These calculated values have been blurred a little, so none is exact

formula & space group & case & method & remark & result \\
\hline
wurtzite GaN & P63mc & extra N atom between lattice sites paired with Fe on the Ga sublattice at nearest-neighbour distance & approximate HSE06 & - & transition level above valence band (+1/0) 1.44 eV \\
C & Fd-3m & Ge substituting for C and the Mg_C substitutional defect on neighbouring sites & approximate HSE06 & - & ε(-1/-2) above the valence band maximum 4.5 eV \\
ZnTe & F-43m & Al on Zn's site next to a vacancy of Te & approximate HSE06 & the host may rearrange around Al_Zn–v_Te(-1); Al_Zn–v_Te can rearrange into a lower defect & transition level above valence band (+1/-1) 1.45 eV \\
HfSiO4 & I41/amd & Al_Si-F_O pair & approximate HSE06 & Al_Si–F_O(-2) has rearranged away from the named sites; the host may rearrange around Al_Si–F_O(-2) & 0/-2 level, VBM-referenced 6.79 eV \\
alpha-Al2O3 & R-3c & Cl atom occupying an O site paired with Zr replacing an Al atom & approximate HSE06 & - & transition level above valence band (+1/0) 6.66 eV \\
α-quartz SiO2 & - & S replacing an O atom & approximate HSE06 & - & transition level above valence band (+1/0) 1.69 eV \\
rhombohedral LaAlO3 & - & 1NN complex of a single Ca atom replacing La with the N-on-O substitution & approximate HSE06 & the host may rearrange around Ca_La–N_O(+1) & position of the +1/-1 level above the VBM 1.26 eV \\
beta-Si3N4 & P63/m & boron substituting for silicon paired with carbon at a silicon site & approximate HSE06 & - & transition level above valence band (-1/-2) 3.9 eV \\
quartz-type GeO2 & - & Y occupying one Ge site next to a single F atom replacing O & approximate HSE06 & - & thermodynamic 0/-2 level above the valence band 4.73 eV \\
polar orthorhombic HfO2 & - & complex of Si in place of one Hf atom and a missing O atom & approximate HSE06 & - & transition level above valence band (0/-1) 4.77 eV \\
β-Ga2O3 & - & substitutional aluminum on the gallium sublattice paired with substitutional titanium on the gallium sublattice & approximate HSE06 & - & +1/0 level relative to the VBM 3.75 eV \\
diamond cubic Si & Fd-3m & Sn at a Si site paired with a V_Si vacancy & approximate HSE06 & - & ε(-1/-2) above the valence band maximum 0.91 eV \\
wurtzite ZnO & - & Ga_Zn-Sn_Zn pair & approximate HSE06 & - & transition level for +3/+1 relative to the VBM 1.74 eV \\
monoclinic ZrO2 & P21/c & N at a site normally held by O with La occupying one Zr site as its nearest neighbour & approximate HSE06 & - & (0/-2) level measured from the valence band maximum 2.48 eV \\
HfZrO4 & Pc & Al on Zr's site next to W on Hf's site, an ordered alloy & approximate HSE06 & - & ε(+2/+1) referenced to the valence band edge 0.38 eV \\
crystalline InGaZnO4, with Ga and Zn ordered in rows & - & Zn occupying one Ga site directly beside the Zn-on-Ga substitution & approximate HSE06 & - & -1/-2 thermodynamic level (from VBM) 0.98 eV \\